| Crystal | Theory | Remark | Work of separation [J/m²] |
|---|---|---|---|
| La(001) on BeAl2O4(100) (olivine structure) | ML-r²SCAN+rVV10 | this method failed a lab check | 2.04 |